crystal; functional; remark; work of separation [J/m²]
RuAl(110)–PdCoO2(01−11) (delafossite type) interface; ML-r²SCAN+rVV10; this method failed a lab check; 2.90